# A fitted model's guesses for materials that may not exist (not calculations)

We ran ML-r2SCAN meta-GGA on Rh3Sb5 (Pnma) and found that its formation enthalpy is -0.48 eV per atom.

We ran ML-HSEsol on ordered Cs1.75K0.25PbCl6 (I-42m) and found that its formation enthalpy is -1.48 eV per atom.

We ran ML-r2SCANh on CdFe2SSe3Si (Cm) and found that its formation enthalpy is -0.54 eV per atom.

We ran ML-r2SCAN+rVV10 on C8H16N2O2 (P21/c) and found that its formation enthalpy is -0.28 eV per atom.

We ran ML-r2SCAN meta-GGA on Hf4HgMo5 (Pmmm) and found that its formation enthalpy is -0.11 eV per atom.

We ran ML-HSE06 hybrid DFT on Mg3S2Te (Cc) and found that its formation enthalpy is -1.37 eV per atom.

We ran ML-r2SCAN meta-GGA on Ba6H26Mg7 (C2/m) and found that its formation enthalpy is -0.47 eV per atom.

We ran ML-r2SCAN+rVV10 on Br9C2Er5 (F222) and found that its formation enthalpy is -1.79 eV per atom.

We ran ML-r2SCAN meta-GGA on CuIr23Zn72 (P1) and found that its formation enthalpy is -0.21 eV per atom.

When Ag2CdGeSe4 (Pc) is calculated with ML-r2SCAN+rVV10, the formation enthalpy is -0.35 eV per atom.

When As4Co3Mn (P2/m) is calculated with ML-r2SCAN meta-GGA, the formation enthalpy is -0.23 eV per atom.

We ran ML-r2SCAN meta-GGA on InNbPt6 (P4/mmm) and found that its formation enthalpy is -0.61 eV per atom.

We ran ML-r2SCAN+rVV10 on C13H13AgN3O3 (P21) and found that its formation enthalpy is -0.15 eV per atom.

We ran ML-r2SCAN meta-GGA on Cr2Si (Immm) and found that its formation enthalpy is -0.10 eV per atom.

We ran ML-r2SCAN meta-GGA on MgPPt5 (P4/mmm) and found that its formation enthalpy is -0.66 eV per atom.

We ran ML-r2SCAN meta-GGA on Au9Pd2Pt (P4/mmm) and found that its formation enthalpy is -0.03 eV per atom.

When Nb6TlSi (F4132) is calculated with ML-r2SCAN meta-GGA, the formation enthalpy is -0.16 eV per atom.

When As4Ba3Sn (Pnma) is calculated with ML-HSE06 hybrid DFT, the formation enthalpy is -0.98 eV per atom.

We ran ML-r2SCAN+U on CuSb5Au12 (C2/m) and found that its formation enthalpy is 0.03 eV per atom.

When CrIrMoV (Pmmm) is calculated with ML-r2SCAN meta-GGA, the formation enthalpy is -0.21 eV per atom.

When AgHg2I (R3m) is calculated with ML-r2SCAN+rVV10, the formation enthalpy is -0.05 eV per atom.

When Na2Ag3Cl8 (C2/m) is calculated with ML-r2SCAN+rVV10, the formation enthalpy is -1.04 eV per atom.

When Cl5La5O12SrW2 (P-1) is calculated with ML-r2SCAN+rVV10, the formation enthalpy is -3.24 eV per atom.

We ran ML-DFT (PBEsol) on Zn2In15Pt10Se11 (P63/mmc) and found that its formation enthalpy is -0.52 eV per atom.

When As8Bi4Ga5Sr10 (P1) is calculated with ML-r2SCAN+rVV10, the formation enthalpy is -0.99 eV per atom.

When Rh2Th (P63/mmc) is calculated with ML-r2SCAN meta-GGA, the formation enthalpy is -0.85 eV per atom.

When Mn2GaPaO6 (P1) is calculated with ML-r2SCAN meta-GGA, the formation enthalpy is -2.59 eV per atom.

When Sm2Ti2O7 (P21) is calculated with ML-r2SCAN meta-GGA, the formation enthalpy is -3.64 eV per atom.

When Zn3Au4O8 (P2/m) is calculated with ML-r2SCAN+U, the formation enthalpy is -0.73 eV per atom.

When La3SiTe2 (Fddd) is calculated with ML-r2SCAN+rVV10, the formation enthalpy is -1.57 eV per atom.

When O4RbTaTl2 (Imm2) is calculated with ML-r2SCAN meta-GGA, the formation enthalpy is -1.98 eV per atom.

When Zr5Mn4Ir (P4/mmm) is calculated with ML-r2SCAN meta-GGA, the formation enthalpy is -0.20 eV per atom.